{"formula": "AgGaBrCl", "sg": "Cc", "xc": "ML-HSEsol", "static dielectric constant ε_0": 11.0}
{"formula": "Hg2Zn3S5", "sg": "C2", "case": "Se on S's site", "xc": "ML-r2SCAN with HSE06 band edges", "remark": "further charges may be stable", "acceptor ionization energy (0/−) [eV]": 2.27}
{"formula": "Sb(0001)/YF3(010) (β-YF3 structure) stack", "xc": "ML-r2SCAN+rVV10 with HSE06 band edges", "n-type Schottky barrier [eV]": 3.97}
{"formula": "(1 1 0)-oriented CeRh3Hf surface", "sg": "Pm-3m", "xc": "ML-DFT (r2SCAN)", "workfunction [eV]": 3.59}
{"formula": "P-31m CaSb2O6(10-12)/Pnma BeAl2O4(101) stack", "xc": "ML-r2SCAN+rVV10 with HSE06 band edges", "valence band offset of the film with respect to the substrate [eV]": -0.45}
{"formula": "GeP", "sg": "I422", "case": "O at the P position (O_P)", "xc": "ML-hybrid DFT (HSE06)", "remark": "further charges may be stable", "(+/0) charge transition level above the VBM [eV]": 0.56}
{"formula": "CrSi2", "sg": "P6222", "case": "As at the Si position (As_Si), growth conditions giving the lowest defect formation energy", "xc": "ML-r2SCAN with HSE06 band edges", "remark": "further charges may be stable", "defect formation energy E^f for a mid-gap Fermi level [eV]": 1.89}
{"formula": "(0001)-oriented Bi2SiSe4 surface", "sg": "R-3m", "xc": "ML-r2SCAN+rVV10", "valence band maximum below the vacuum level [eV]": 5.69}
{"formula": "Ga4N3P", "sg": "P-43m", "xc": "ML-DFT (r2SCAN)", "high-frequency dielectric constant ε_∞ (r2SCAN)": 6.72}
{"formula": "Ba2Pb2Ti3O10", "sg": "P-3", "xc": "ML-r2SCAN0", "static dielectric constant ε_0": 16.0}
{"formula": "Ba2ZrTiO6", "sg": "Fm-3m", "case": "Cl at the O position (Cl_O), growth conditions giving the lowest defect formation energy", "xc": "ML-r2SCAN with HSE06 band edges", "remark": "further charges may be stable", "defect formation energy E^f for a mid-gap Fermi level [eV]": 0.85}
{"formula": "WSi2N4 monolayer contacted by As(0001)", "xc": "ML-r2SCAN+rVV10", "unrelaxed work of adhesion [J m-2]": 0.27}
{"formula": "amorphous Fe68Sr17Hf15 oxynitride with 46% N", "xc": "ML-r2SCAN+rVV10", "remark": "a learned potential made the glass", "density [g/cm^3]": 5.96}
{"formula": "R-3m Ba2NF(0001)/P-1 HfZrO4(110) [baddeleyite (110)] interface", "xc": "ML-r2SCAN+rVV10", "remark": "this method failed a lab check", "separation work [J m-2]": 1.28}
{"formula": "ZnxCd1−xTe (x = 0.875)/ZnxCd1−xTe (x = 0.8125) heterostructure, pseudomorphic on GaSb(001)", "xc": "ML-HSE06 + SOC", "remark": "this method failed a lab check", "valence band offset of the first layer with respect to the second layer [eV]": -0.01}
{"formula": "amorphous Ge37As23Sb40", "xc": "ML-r2SCAN+rVV10", "remark": "a learned potential made the glass", "density [g/cm^3]": 5.64}
{"formula": "4H-SiC–SnO2 interface", "xc": "ML-r2SCAN with hybrid band edges", "remark": "a learned potential made the glass; this method failed a lab check", "conduction band discontinuity (barrier for electrons) [eV]": -1.85}
{"formula": "Fm-3m BaO(100) on Fd-3m YNi2(110)", "xc": "ML-r2SCAN+rVV10", "remark": "this method failed a lab check", "separation work [J m-2]": 1.64}
{"formula": "β-(InxGa1−x)2O3 (x = 0.125)/β-(AlxGa1−x)2O3 (x = 0.625) heterostructure, pseudomorphic on β-Al0.75In0.5Ga0.75O3(010)", "xc": "an ML model of a dielectric-dependent hybrid + SOC", "remark": "this method failed a lab check", "conduction band offset of the second layer with respect to the first layer [eV]": 1.40}
{"formula": "Pt3Sc on ZrO2, interfacial oxygen 7 nm⁻²", "xc": "ML-DFT (r2SCAN)", "remark": "a learned potential made the glass; this method failed a lab check", "effective work function (EWF) [eV]": 5.21}
{"formula": "(0 0 1)-oriented Sr3Ag3Au surface", "sg": "C2/m", "xc": "ML-DFT (r2SCAN)", "workfunction [eV]": 2.75}
{"formula": "I4/m Hf5Te4(110)/P63mc AlN(11-20) interface", "xc": "ML-r2SCAN+rVV10", "remark": "this method failed a lab check", "separation work [J m-2]": 1.01}
{"formula": "LaInO3/LaScxIn1−xO3 (x = 0.5) heterostructure, pseudomorphic on BaSnO3(001)", "xc": "an ML model of a dielectric-dependent hybrid + SOC", "remark": "this method failed a lab check", "conduction band offset of the second layer with respect to the first layer [eV]": 1.43}
{"formula": "RuAl(110) on BeAl2O4(100) (olivine structure)", "xc": "ML-r2SCAN+rVV10 with HSE06 band edges", "n-type Schottky barrier [eV]": 5.03}
{"formula": "P63mc ZnO(10-10)/Pnnm InS(101) stack", "xc": "ML-r2SCAN+rVV10 with HSE06 band edges", "valence band offset of the film with respect to the substrate [eV]": -1.56}
{"formula": "Y3ScCl12", "sg": "P3", "xc": "ML-r2SCAN and r2SCAN+rVV10", "electronic part of the relative permittivity (ε_el)": 2.95}
{"formula": "crystalline RuTi on Al2O3", "xc": "ML-DFT (r2SCAN)", "remark": "a learned potential made the glass", "unrelaxed W_sep [J m-2]": 3.46}
{"formula": "amorphous SnO2-ZnO-Al2O3-Ga2O3 (40.2 mol% ZnO, 12.1 mol% Al2O3 and 2.9 mol% Ga2O3, balance SnO2)", "xc": "ML-r2SCAN with HSE06's shift", "remark": "a learned potential made the glass; this method failed a lab check", "predicted Tauc bandgap E_g [eV]": 2.65}
{"formula": "RaSrCa2U4O16", "sg": "P21/m", "xc": "ML-hybrid DFT (HSE06)", "electronic part of the relative permittivity (ε_el)": 4.02}
{"formula": "Zn3W on HfO2, interfacial oxygen 7 nm⁻²", "xc": "ML-DFT (r2SCAN)", "remark": "a learned potential made the glass; this method failed a lab check", "effective work function (EWF) [eV]": 4.45}
{"formula": "glassy SiTiSrON (28.3 at.% Si, 4.9 at.% Ti, 1.7 at.% Sr, 59.2 at.% O and 5.9 at.% N)", "xc": "ML-DFT (r2SCAN)", "remark": "a learned potential made the glass", "predicted gap with tail states [eV]": 2.60}
{"formula": "amorphous Se85As15", "xc": "ML-r2SCAN+D3", "remark": "a learned potential made the glass", "formation energy [eV atom⁻¹]": 0.06}